These calculated values have been blurred a little, so none is exact

InGaZnO4 (P2/m), F_O-N_O complex, ordered mixed crystal by approximate HSE06 (remark: the host may rearrange around N_O(+2)) => E_bind for (F_O–N_O)[3+] from F_O[+] + N_O[2+] (> 0 is attractive) -0.73 eV
o-HfO2 (Pca2_1), Sr_Hf-v_O complex by approximate HSE06 (remark: the host may rearrange around Sr_Hf–v_O(+2)) => E_bind for (Sr_Hf–v_O)[2+] from Sr_Hf[0] + v_O[2+] (> 0 is attractive) 0.93 eV
baddeleyite (ZrO2), Nb_Zr-Sr_Zr complex by approximate HSE06 => E_bind for (Nb_Zr–Sr_Zr)[2-] from Nb_Zr[0] + Sr_Zr[2-] (> 0 is attractive) 0.55 eV
ZB InP, Be_In-C_P complex by approximate HSE06 => E_bind for (Be_In–C_P)[2-] from Be_In[-] + C_P[-] (> 0 is attractive) -0.8 eV
zinc-blende GaP, Cd_Ga-Te_P complex by approximate HSE06 => E_bind for EF at the VBM (> 0 is attractive) 0.22 eV
ordered Hf0.5Zr0.5O2 (Pc), La_Hf-v_O complex, ordered mixed crystal by approximate HSE06 => E_bind for (La_Hf–v_O)[2+] from La_Hf[0] + v_O[2+] (> 0 is attractive) 0.63 eV
wurtzite GaN (P6_3mc), Mn_Ga-v_Ga complex by approximate HSE06 => E_bind for neutral pair from neutral constituents (> 0 is attractive) 0.48 eV
alpha-quartz GeO2, F_O-P_Ge complex by approximate HSE06 (remark: F_O–P_Ge(0) has rearranged away from the named sites) => E_bind for neutral pair from neutral constituents (> 0 is attractive) 2.02 eV
alpha-quartz SiO2 (P3_221), B_Si-H_i complex by approximate HSE06 => E_bind for (B_Si–H_i)[0] from B_Si[-] + H_i[+] (> 0 is attractive) 2.66 eV
zircon (ZrSiO4), F_O-v_Zr complex by approximate HSE06 (remark: the host may rearrange around F_O–v_Zr(+1); the host may rearrange around v_Zr(0)) => E_bind for (F_O–v_Zr)[+] from F_O[+] + v_Zr[0] (> 0 is attractive) 1.49 eV
rhombohedral LaAlO3, Mg_Al-v_O complex by approximate HSE06 => E_bind for (Mg_Al–v_O)[2+] from Mg_Al[0] + v_O[2+] (> 0 is attractive) 0.33 eV
alpha-Al2O3 (R-3c), Y_Al-v_Al complex by approximate HSE06 (remark: Y_Al–v_Al can rearrange into a lower defect; v_Al can rearrange into a lower defect) => E_bind for (Y_Al–v_Al)[0] from Y_Al[0] + v_Al[0] (> 0 is attractive) 0.72 eV
hexagonal La2O3, N_O-v_O complex by approximate HSE06 (remark: N_O–v_O(+7) has rearranged away from the named sites; N_O–v_O(+7) may not be converged; the host may rearrange around N_O(+5); N_O(+5) may not be converged; a level of N_O–v_O may be missing) => E_bind for (N_O–v_O)[7+] from N_O[5+] + v_O[2+] (> 0 is attractive) -0.7 eV
monoclinic Ga2O3, Be_Ga-N_O complex by approximate HSE06 (remark: Be_Ga–N_O(+2) has rearranged away from the named sites; the host may rearrange around Be_Ga–N_O(+2)) => E_bind for (Be_Ga–N_O)[2+] from Be_Ga[0] + N_O[2+] (> 0 is attractive) 2.05 eV
2H-AlN, Zn_Al-v_N complex by approximate HSE06 => E_bind for (Zn_Al–v_N)[2-] from Zn_Al[-] + v_N[-] (> 0 is attractive) -0.11 eV
HfSiO4 (I41/amd), vacancy of O next to a vacancy of Si by approximate HSE06 (remark: v_O–v_Si can rearrange into a lower defect; v_Si(-4) may not be converged; v_Si can rearrange into a lower defect) => E_bind for (v_O–v_Si)[2-] from v_O[2+] + v_Si[4-] (> 0 is attractive) 6.26 eV
4H-SiC (P6_3mc), F_i-F_i complex by approximate HSE06 => E_bind for EF at the CBM (> 0 is attractive) -0.45 eV
rutile SnO2, Sb_Sn-H_i complex by approximate HSE06 => E_bind for neutral pair from neutral constituents (> 0 is attractive) -0.18 eV
sphalerite ZnSe, v_Zn-H_i complex by approximate HSE06 => E_bind for (v_Zn–H_i)[-] from v_Zn[2-] + H_i[+] (> 0 is attractive) 2.08 eV
bixbyite Y2O3, N_O-N_O complex by approximate HSE06 => E_bind for (N_O–N_O)[2+] from N_O[0] + N_O[2+] (> 0 is attractive) 3.42 eV
h-BN (P6_3/mmc), O_N-v_B complex by approximate HSE06 (remark: v_B can rearrange into a lower defect) => E_bind for (O_N–v_B)[-] from O_N[+] + v_B[2-] (> 0 is attractive) 4.97 eV
zinc-blende GaAs, Mg_Ga-O_As complex by approximate HSE06 (remark: the host may rearrange around O_As(-1)) => E_bind for EF at the CBM (> 0 is attractive) 0.63 eV
cubic Sc2O3, Mg_Sc-Si_Sc complex by approximate HSE06 => E_bind for neutral pair from neutral constituents (> 0 is attractive) 5.21 eV
2H-WS2 (P6_3/mmc), Nb_W-v_S complex by approximate HSE06 => E_bind for EF at the CBM (> 0 is attractive) -0.39 eV
β-Si3N4 (P6_3/m), Ge_Si-Mg_Si complex by approximate HSE06 (remark: Ge_Si–Mg_Si(-2) is lower with its parts further apart) => E_bind for (Ge_Si–Mg_Si)[2-] from Ge_Si[0] + Mg_Si[2-] (> 0 is attractive) -0.16 eV
Si-I, As_Si-Ge_Si complex by approximate HSE06 => E_bind for neutral pair from neutral constituents (> 0 is attractive) -0.14 eV
Si2N2O (Cmc2_1), B_Si-C_N complex by approximate HSE06 (remark: B_Si–C_N can rearrange into a lower defect) => E_bind for EF at the CBM (> 0 is attractive) -1.09 eV
zinc-blende GaSb (F-43m), Te_Sb-Zn_Ga complex by approximate HSE06 => E_bind for EF at the CBM (> 0 is attractive) 0.35 eV
cubic BAs, Be_B-Si_As complex by approximate HSE06 => E_bind for EF at the VBM (> 0 is attractive) 0.27 eV
diamond-cubic Ge (Fd-3m), As_Ge-Sb_Ge complex by approximate HSE06 => E_bind for (As_Ge–Sb_Ge)[0] from As_Ge[+] + Sb_Ge[+] + 2 e⁻ (> 0 is attractive) -0.07 eV